ML-r2SCANh gives CaMn$_{2}$Bi$_{2}$ (space group P2$_{1}$/m) (remark: without LO-TO splitting) a top optical phonon of 199 cm-1.
ML-r2SCAN meta-GGA gives ScGa$_{2}$AlO$_{6}$ (space group R3) (remark: without LO-TO splitting) a top optical phonon of 707 cm-1.
ML-r2SCANh gives Zn$_{2}$CdGe$_{3}$As$_{3}$P$_{3}$ (space group Pmm2) (remark: without LO-TO splitting) a top optical phonon of 379 cm-1.
ML-r2SCAN+rVV10 predicts that VNiB2 (space group Pnma) (remark: without LO-TO splitting) has a top optical phonon of 828 cm-1.
ML-r2SCAN meta-GGA predicts that TaTi12In3GaSb2 (space group Pmmm) (remark: without LO-TO splitting) has a top optical phonon of 306 cm-1.
ML-r2SCAN meta-GGA gives LiGaTe$_{2}$ (space group Pna2$_{1}$) (remark: without LO-TO splitting) a top optical phonon of 317 cm-1.
ML-r2SCAN+rVV10 gives Ba$_{3}$SmInS$_{6}$ (space group R-3c) (remark: without LO-TO splitting) a top optical phonon of 307 cm-1.
ML-r2SCAN meta-GGA predicts that Cs$_{2}$RbGe$_{3}$F$_{9}$ (space group P1) (remark: without LO-TO splitting) has a top optical phonon of 590 cm-1.
ML-r2SCAN+rVV10 predicts that InOCl (space group Pmmn) (remark: without LO-TO splitting) has a top optical phonon of 597 cm-1.
ML-r2SCAN meta-GGA predicts that Pb$_{2}$InGaTe$_{5}$ (space group P6$_{3}$/mmc) (remark: without LO-TO splitting) has a top optical phonon of 219 cm-1.
ML-r2SCAN meta-GGA predicts that BaSr3Sn2 (space group Pmc21) (remark: without LO-TO splitting) has a top optical phonon of 139 cm-1.
ML-r2SCANh gives RbCdBSe3 (space group P-1) (remark: without LO-TO splitting) a top optical phonon of 760 cm-1.